These notes report only estimates from a machine-learned model of what the named methods would give, not calculations or measurements. Some random noise has been added.

The entry for Ag(111)/Nb2O5(111) (B-type pentoxide structure) with a sheet density of 6.9e14 H atoms per cm² between film and substrate (remark: this method failed a lab check: a work of adhesion's change between two substrates) records the ML-estimated r2SCAN+rVV10 interfacial work of separation as 0.8 J/m².
With the ML-estimated r2SCAN functional, the film-substrate work of separation (including relaxation, with the impurity remaining on the surface where it is more stable) for the Bi(0001)-on-Mo-ended cubic perovskite-type SrMoO3(001) interface carrying 10.0 atoms/nm² of Cl (remark: not checked against measurements) works out to about 0.80 J/m2.
Note on Pt(111) deposited over H impurities at 3.3e14 cm⁻² on andalusite-type Al2SiO5(001) (remark: not checked against measurements): work of separation with ML-estimated r2SCAN is about 0.79 J/m².
Estimated relaxed adhesion energy (work per area to split the interface, minimized over which surface keeps the impurity) for Sn(100) bonded to B-ended aluminium diboride-type ScB2(0001) with a sheet density of 1.4e15 F atoms per cm² in between (remark: this method has passed no lab check, and failed one on pairs that react) (ML-estimated r2SCAN+rVV10): 0.9 J/m2.
In the ML-estimated r2SCAN description of a layer of Mg(0001) on a substrate of V-ended A15-type V3Si(001) with B at 1/3 monolayer coverage sandwiched between them (remark: not checked against measurements), the relaxed adhesion energy (work per area to split the interface, minimized over which surface keeps the impurity) is about 2.5 J/m².
For a system consisting of the W(110)-on-Ti-ended Ti5Si3(0001) (Mn5Si3 structure) interface carrying S at 10.5 atoms per nm² (remark: not checked against measurements), the ML-estimated r2SCAN relaxed separation work is about 1.66 J/m2.
